Learned estimates of DFT results for real and hypothetical materials

At the ML-r2SCAN level, MgFe4P2 in Fmm2 shows a bulk modulus of 124 GPa.

According to ML-r2SCAN+rVV10, Y5AsSe4 in I4mm has a bulk modulus of 83 GPa.